Within ML-DFT-r2SCAN, Ir$_2$Hf$_3$Sb in P4/mmm, no. 123 is found to have a resistivity times mean free path along worst axis of 30.9 ×10⁻¹⁶ Ω m².
Al$_4$Pd$_3$AgSr$_2$ in P$\bar{4}$m2, no. 115 was studied in ML-DFT-r2SCAN, where its resistivity times mean free path along worst axis equals 23.7 ×10⁻¹⁶ Ω m².
Cu$_2$CTe$_3$ in P2$_1$/m, no. 11 was studied in ML-r²SCAN+rVV10, where its resistivity times mean free path along worst axis equals 167 ×10⁻¹⁶ Ω m².
BeYbH$_4$ in C2/c, no. 15 was studied in ML-DFT-r2SCAN, where its resistivity times mean free path along worst axis equals 268 ×10⁻¹⁶ Ω m².